Surrogate-model predictions

1. m-HfO2, Mn-Sc pair (Mn(Hf)–Sc(Hf)): estimated HSE06 association energy ((Mn(Hf)–Sc(Hf))⁰ formed from Mn(Hf)⁺¹ + Sc(Hf)⁻¹, energy released on pairing) 0.38 eV